# Approximate values from a learned model for real and hypothetical materials

Crystal & Space group & System & Theory & Result \\
\hline
rhombohedral Na4La3TbO8 & R3 & at T = 300 K & ML-DFT-r2SCAN & median heat-carrier speed 2.65 km/s \\
tetragonal Sr4Hf3ZrN8 & I-42d & - & ML-r2SCAN and HSE06 & strongest IR peak position 384 1/cm \\
orthorhombic Mn4VAs3 & Pmm2 & - & ML-DFT-r2SCAN & B 73 GPa \\
monoclinic Nb7AlVFe2 & C2/m & - & ML-DFT-r2SCAN & Fermi-level density of states g(E_F) in the presence of SOC 0.83 per eV per atom \\